Estimated by a model fitted to DFT

zircon (ZrSiO4), Al dopant on a Si site paired with a Ga dopant on a Zr site (Al_Si–Ga_Zr) by ML-hybrid DFT (HSE06) → association energy (positive means attraction) for (Al_Si–Ga_Zr)^{×} from Al_Si^{×} + Ga_Zr^{×} 0.93 eV
LiTaO3 (space group R3c), Fe migration by the interstitial mechanism, rhombohedral, charge 0 by estimated DFT (r2SCAN) → migration barrier 0.75 eV
boron nitride (space group F-43m, No. 216), Ta dopant on a B site paired with Na in an interstitial position (Ta_B–Na_i) by estimated hybrid DFT (HSE06) (remark: shallow levels aren't counted) → triple donor level (+3/+2) above E_v 2.47 eV
ferroelectric orthorhombic hafnium oxide, Lu dopant on a Hf site paired with interstitial O (Lu_Hf–O_i) by surrogate hybrid DFT (HSE06) → association energy (positive means attraction) for (Lu_Hf–O_i)^{••} from Lu_Hf^{×} + O_i^{••} 0.67 eV